Machine-learning estimates, not calculations

formula  functional  remark  work of separation [J/m²]
tetragonal Nb₄O₅ (100) on a cubic CaF₂ (110) substrate  surrogate r2SCAN+rVV10  this method failed a lab check: work of separation  1.27
P63/mmc MoS2(0001) on P63mc GaN(0001)B  surrogate r2SCAN+rVV10  -  0.49
Pm-3m Cu3Au(100) on P4/mmm MnGa(001)  surrogate r2SCAN+rVV10  -  3.25
hexagonal TaB₂ (101̄1) on a trigonal MgI₂ (011̄1) substrate  surrogate r2SCAN+rVV10  this method failed a lab check: work of separation  0.48
orthorhombic ZrSi (111) on a hexagonal Er (101̄0) substrate  surrogate r2SCAN+rVV10  -  2.66
P63/mmc Hf3Al3C5(0001) on R-3c InF3(01-12)  surrogate r2SCAN+rVV10  this method failed a lab check: work of separation  3.08
hexagonal YCu₅ (101̄0) on an orthorhombic In₄Se₃ (100) substrate  surrogate r2SCAN+rVV10  this method failed a lab check: work of separation  2.21
cubic HoTe (100) on a hexagonal CaAgAs (101̄0) substrate  surrogate r2SCAN+rVV10  this method failed a lab check: work of separation  1.29